Values estimated by a neural network for known or invented materials (not simulated directly)

| Compound | Theory | Remark | p-SBH [eV] |
|---|---|---|---|
| Nb3Ge/6H-SiC(000-1) metal-semiconductor junction | ML-r²SCAN with HSE06 band edges | this method failed a lab check | 1.8 |